Formula, Symmetry, System, Functional, Remark, Result
Ta3Ti4CrMo3, Pmm2, -, ML-GGA-PBEsol, -, compression modulus 185 GPa
film of Pnma dicobalt silicide (101) on Fm-3m protactinium nitride (111), -, -, ML-r²SCAN+rVV10, this method failed a lab check, W_sep 4.6 J m-2
TiNb3C3, Cm, -, ML-r²SCAN, -, ωp 3.1 eV
95.3ZrO₂·4.7Y₂O₃ glass, -, -, ML-r²SCAN+rVV10, a learned potential made the glass, ΔEf -3.7 eV atom⁻¹
37.6HfO₂·28.7TiO₂·23.2WO₃·10.5Y₂O₃ glass, -, -, ML-r²SCAN+rVV10, a learned potential made the glass, ΔEf -3.3 eV atom⁻¹
tetragonal Sc₄MgPd₅, P4/mmm, -, ML-r²SCAN, -, modulus of rigidity (G) 38 GPa
Mo2Se3, P21/m, "Mo and Se on each other's sites, charge: 0", ML-r²SCAN, -, energy required to interchange two atoms on nearby lattice sites 5.6 eV
monoclinic La₂GeSe, C2/m, -, ML-r²SCAN+rVV10, -, ωp 1.5 eV
Nb4P3N, Pmm2, -, "ML-r²SCAN+rVV10, from the Fermi surface", -, average unscreened plasma frequency 2.6 eV
Zr16Mn9ZnCoIr3, Cm, -, ML-r²SCAN, -, electron-phonon resistivity at 300 K 171 μΩ cm
"R-3c indium fluoride (01-12) with a P4₂/mnm iridium oxide (110) overlayer, fit 2", -, -, ML-r²SCAN+rVV10 with HSE06 band edges, this method failed a lab check, Schottky barrier height for electrons 1.6 eV
Fe₃₈Co₂₂B₄₀ glass, -, -, ML-r²SCAN, a learned potential made the glass, dens. 7.2 g/cm3